compound & symmetry & theory & adsorption energy E_ads of H at the HSE06 level [eV] \\
\hline
C2MnTi (11-20) & P6_3/mmc, no. 194 & an ML model of the study of adsorption in HSE06 (starting from r2SCAN's structures) & -0.98 \\